Task: estimate the ML-r2SCAN+U result for TlSn3Cl9 (space group P-31m) (remark: without LO-TO splitting).
Answer: top zone-centre optical mode 258 cm-1

Q: What does ML-r2SCAN+rVV10 give for BaAcTlTe3 (space group Pnma) (remark: without LO-TO splitting)?
A: The top zone-centre optical mode is 125 cm-1.